Machine-learning estimates, not calculations

ML-predicted HSE06 run on 4H-SiC in P63mc, complex of germanium at a carbon site and sulfur in place of one silicon atom finished: energy lowering upon pairing, Ge_C(0) + S_Si(+2) → Ge_C–S_Si(+2) = 0.72 eV